| Crystal | Space group | System | Functional | Remark | Result |
|---|---|---|---|---|---|
| La₂Hf₂O₇ (110) (Fd3̄m)/Te (101̄0) (P3₁21) interface | - | - | ML-r2SCAN+rVV10 | this method failed a lab check | work of separation 0.31 J/m² |
| SrSb₂O₆ (101̄2) (P3̄1m)/ZnS (100) (F4̄3m) interface | - | - | ML-r2SCAN+rVV10 | this method failed a lab check | work of separation 1.10 J/m² |
| HgSnZr₂Ce₆K₈S₂₀ | Cm | K-on-Zr antisite (K_Zr) | ML-DFT-HSE06 | further charges may be stable | transition level above valence band (0/-1) 0.54 eV |
| VTa₁₃B₄C₁₂ | P3̄m1 | neutral B vacancy (Vac_B), B-rich chemical potentials | ML-DFT-r2SCAN | - | formation energy 0.65 eV |